Estimates, from a fitted model

Columns: ML-estimated energy gap [eV]; ML-estimated average volume per atom [Å³]
Rb4Ge7Zn2Sb2Te20 is 1.02 34.5
K2HgTe2 (Pbam) is 1.98 37.9
Na2PtSe2 (Cmc21) is 1.39 22.6
KLiMoO4 is 4.43 16.47
AgDySeF2 is 2.75 17.40
Zn0.3Ga0.95Sb0.7Te0.05 is 0.82 25.5
CoIrO3 is 1.01 10.36
Cs2PbI5.6Br0.4 (Fm-3m) is 1.61 45.8